## orthorhombic VSrGa4O8 [Imm2]
ML-r²SCAN results
vibrational free energy F_vib at T = 298 K: 37 meV/atom

## NiPtCr2O6 [R3]
ML-r2SCAN+U shifted to the HSE06 gap results
zero-frequency electronic refractive index: 2.5

## monoclinic Sr4Pt5Au2 [P2/m]
ML-r²SCAN results
bulk modulus under hydrostatic loading: 81 GPa

## spinel trihafnium tetranitride, hafnium vacancy defect (Vac_Hf), optimal growth conditions for forming the defect
ML-r2SCAN with HSE06 band edges results
remark: further charges may be stable
charge-state 0 formation energy (EF at the VB maximum): 7.6 eV

## PdGaO2 [R-3m]
ML-r²SCAN results
E: 211 GPa

## tetragonal Ca2TaGa4Ge2 [I4/mmm]
ML-r²SCAN results
Fermi-level density of states: 0.34 per eV per atom

## rhombohedral CsTlO2 [R-3m]
ML-r²SCAN results
density-of-states mass md* for holes: 8 mₑ

## tetragonal BaHf3Zr3FeP7Pd [P4/nmm]
ML-r²SCAN results
minimum plasma frequency: 0.9 eV

## orthorhombic Sn3Se2O [Immm]
ML-r2SCAN+rVV10 results
single-crystal elastic constant C33: 95 GPa

## rhombohedral Rb8La2Pu6Cu4S19 [R-3m]
ML-r²SCAN results
spontaneous magnetization: 0.30 T

## monoclinic Mg2HfSnN4 [P2/m], T/K = 300
ML-r²SCAN results
four-phonon percentage of the total scattering rate of heat-carrying phonons: 8

## BaPtCaSb [Cmcm]
ML-r2SCAN+rVV10 results
interband imaginary permittivity ε″ at 0.5 eV: 8

## triclinic SrMnSeClO [P1]
ML-r2SCAN+U shifted to the HSE06 gap results
threshold energy for direct absorption of 10 per micrometer: 1.9 eV

## I4/m Ga2Te5(100)/R-3m Ba2NF(01-12) junction, coincidence cell 2
ML-r2SCAN+rVV10 with HSE06 band edges results
ΔEc (Ga2Te5 relative to Ba2NF): -1.1 eV

## rhombohedral H3PO3 [R3]
ML-HSE results
volume: 12 Å³ per atom

## rhombohedral RaCa2V2O8 [R-3]
ML-r²SCAN results
total integrated IR intensity: 9416 km/mol